Estimates, from a fitted model

Columns: ML-estimated fundamental gap [eV]; ML-estimated enthalpy of formation [eV/atom]; ML-estimated polycrystalline bulk modulus [gigapascals]; ML-estimated thermal conductivity [W m⁻¹ K⁻¹]; ML-estimated elastic modulus [GPa]
Co0.95Ni0.05As3 | 0.34 -0.25 127 10.0 210
Ca4Cd5Ge3Sb10 | 0.53 -0.41 43.7 1.29 53
AgCuDyS3 | 1.9 -1.1 64 0.67 65
Cd0.5Ga2Se4Zn0.5 | 2.4 -0.77 44.6 2.16 61
Zn0.9995Ba0.0005O | 3.3 -1.8 142 42.7 117
Pr2GeTe5 | 0.45 -1.1 45.3 0.76 57
Cl6Gd4O | 1.1 -2.5 44.8 1.01 53
CuGaSe3Sr | 2.0 -1.2 46.5 0.96 61
Te0.85S0.15 | 0.62 -0.01 18.9 1.25 38.0
Na0.92Li0.08I | 5.6 -1.5 16.6 0.97 21.4
Br2CrK2O6P2 | 2.8 -2.3 28.2 1.50 37.8
BeCa0.06Mg0.94Ge2As4 | 1.4 -0.24 68 8.4 90
KAlZn2Cl2O3 [R32] | 6.1 -2.3 34.1 2.36 45.4
BaHgSe4Si | 2.7 -1.1 31.1 0.53 40.5
Pb0.4Si0.6Se0.81Te0.19 | 1.1 -0.41 34.9 0.65 37.0
O5Se2Ti2Y2 | 1.2 -3.1 108 2.63 136
AsCsDy2S7 | 2.5 -1.4 30.2 0.80 42.8
NaNiS2 | 0.63 -0.77 46.4 3.35 64
Ba3BiS6Sc | 1.7 -1.9 51 0.66 67
In0.53Ga0.47N [P63mc] | 1.8 -0.36 157 43.4 196
LaS2Tl | 2.5 -1.7 39.9 1.22 55
CuIn2S0.16Se3.84 | 1.0 -0.55 38.0 2.00 46.5
FeLiSe2 [P-42c] | 0.64 -0.75 31.9 4.84 32.3
K2MgS4Si | 4.1 -1.4 25.0 1.31 32.3
GdKO4 | 4.5 -2.1 56 2.03 64
Al0.56In0.03Ga0.41N0.92Sb0.08 | 3.1 -1.1 174 11.6 244
Ca2NbSe6Y | 1.1 -1.7 52 0.96 69
Sn0.03Ca0.97Se | 3.8 -2.2 53 6.0 84
O12Sm4Ti3 | 3.7 -3.6 179 2.01 229
B16Co3O28Rb2 | 3.8 -2.5 85 4.25 126
As4Ho4MnSe | 0.74 -1.5 67 1.92 98
Cs3Ga3Ge7Se20 | 2.3 -0.68 22.8 0.63 33.8